Approximate values from a learned model for real and hypothetical materials.

Se$_{24}$H$_{20}$INO$_{3}$ (#1) by ML-r²SCAN+rVV10 -> estimated direct band gap 1.56 eV
SrV$_{2}$O$_{6}$ (strontium metavanadate) (#162) by ML-DFT-HSE06 -> estimated direct band gap 3.27 eV
CoKF$_{4}$ (#2) by ML-DFT-HSE06 -> estimated direct band gap 4.24 eV
PbSn$_{2}$F$_{12}$ (#221) by ML-DFT-HSE06 -> estimated direct band gap 4.30 eV
C$_{22}$H$_{28}$N$_{2}$O$_{6}$ (#156) by ML-r²SCAN+rVV10 -> estimated direct band gap 3.17 eV
Li$_{2}$HfO$_{3}$ (lithium metahafnate) (#71) by ML-DFT-r2SCAN -> estimated direct band gap 4.84 eV
ZnCa$_{3}$Li$_{6}$P$_{2}$N$_{8}$ (#2) by ML-DFT-r2SCAN -> estimated direct band gap 3.14 eV
GdLu$_{15}$O$_{24}$ (#5) by ML-DFT-r2SCAN -> estimated direct band gap 4.17 eV
HfZnBa$_{2}$Te$_{5}$ (#2) by ML-DFT-HSE06 -> estimated direct band gap 0.86 eV
Mg$_{2}$In$_{4}$LaBSi$_{2}$N$_{10}$ (#11) by ML-DFT-HSE06 -> estimated direct band gap 2.24 eV
Ta$_{2}$Pd$_{3}$Hf$_{2}$ZnO$_{16}$ (#2) by ML-DFT-HSE06 -> estimated direct band gap 2.54 eV
CsKLiBr3 (P21/m) by ML-DFT-HSE06 -> estimated direct band gap 5.55 eV
EuLi$_{7}$Rb$_{2}$Si$_{2}$O$_{10}$ (#2) by ML-DFT-r2SCAN -> estimated direct band gap 0.82 eV
Mg$_{2}$BaAs$_{2}$ (#163) by ML-DFT-r2SCAN -> estimated direct band gap 1.88 eV
Cu$_{3}$Co$_{3}$Cr$_{2}$Te$_{3}$Cl$_{13}$ (#15) by ML-DFT-HSE06 -> estimated direct band gap 1.83 eV
VAl$_{2}$LiN$_{4}$ (#31) by ML-DFT-r2SCAN -> estimated direct band gap 2.92 eV
P$_{12}$F$_{12}$N$_{4}$O$_{7}$ (#4) by ML-r²SCAN+rVV10 -> estimated direct band gap 4.65 eV
Mo$_{2}$GaInO$_{8}$ (#164) by ML-r²SCAN+U -> estimated direct band gap 3.61 eV
AuNaCsAs (#160) by ML-DFT-HSE06 -> estimated direct band gap 1.10 eV
SrScGa (P4/nmm) by ML-DFT-r2SCAN -> estimated direct band gap 0.32 eV
U7Tl7CrCuF36 (P-1) by ML-r²SCAN+U -> estimated direct band gap 0.94 eV
Li2Sr4Si4O13 (P-1) by ML-DFT-HSE06 -> estimated direct band gap 6.36 eV
NpGa$_{2}$Cl$_{6}$ (#164) by ML-r²SCAN+rVV10 -> estimated direct band gap 1.05 eV
K$_{3}$Ta$_{4}$O$_{13}$B (#5) by ML-DFT-HSE06 -> estimated direct band gap 4.27 eV
Ra2Pd3S8 (P-1) by ML-r²SCAN+U -> estimated direct band gap 1.28 eV
Ca₂LaWO₅N (Cmc2₁, No. 36) by ML-DFT-HSE06 -> estimated direct band gap 4.82 eV
CdLiRbO$_{2}$ (#12) by ML-DFT-HSE06 -> estimated direct band gap 2.71 eV
MoInBa$_{2}$O$_{6}$ (#139) by ML-DFT-HSE06 -> estimated direct band gap 1.78 eV
Al$_{3}$YCaO$_{7}$ (#35) by ML-DFT-r2SCAN -> estimated direct band gap 5.04 eV
Cs2VI2Cl4 (I4/mmm) by ML-DFT-HSE06 -> estimated direct band gap 1.40 eV
Ag5Mn2F12 (C2/m) by ML-DFT-HSE06 -> estimated direct band gap 1.64 eV
Nd$_{4}$SbO$_{4}$I (#65) by ML-r²SCAN+D4 (remark: 4f levels left out) -> estimated direct band gap 1.31 eV